These calculated values have been blurred a little, so none is exact

polar orthorhombic HfO2, single Mg atom replacing Hf immediately neighbouring a single Sc atom replacing Hf by approximate HSE06 (remark: the host may rearrange around Mg_Hf(0)) => fixed-charge binding energy (q = -1) 0.83 eV
α-Al2O3, F at a site normally held by O next to a single O vacancy by approximate HSE06 => binding energy (positive if they attract) (F_O(+1) + v_O(+1) → F_O–v_O(+2)) -0.55 eV
InGaZnO4 [P2/m], first-neighbour pair formed by substitutional Al on the Ga site and the Zn monovacancy, an ordered alloy by approximate HSE06 (remark: the host may rearrange around Al_Ga–v_Zn(+1); a lower state of Al_Ga–v_Zn(+1) may be missing; Al_Ga–v_Zn can rearrange into a lower defect; the host may rearrange around v_Zn(+1); a lower state of v_Zn(+1) may be missing) => charge-conserving binding energy for Al_Ga(0) + v_Zn(+1) → Al_Ga–v_Zn(+1) 0.04 eV
wurtzite GaN [P63mc], Ge-on-Ga substitution and the N_i defect side by side by approximate HSE06 => binding energy (positive if they attract) (Ge_Ga(+1) + N_i(-1) → Ge_Ga–N_i(0)) 0.67 eV
zinc-blende CdTe, Na substituting for Cd and a single P atom replacing Te on neighbouring sites by approximate HSE06 (remark: the host may rearrange around Na_Cd–P_Te(+2); the host may rearrange around P_Te(+1)) => association energy for Na_Cd(-1) + P_Te(+1) + 2 h⁺ → Na_Cd–P_Te(+2) 1.39 eV
monoclinic ZrO2, complex of Sr on the Zr sublattice and one C atom in place of a host O atom at nearest-neighbour separation by approximate HSE06 => binding energy (positive if they attract) (C_O(-2) + Sr_Zr(-2) → C_O–Sr_Zr(-4)) -1.51 eV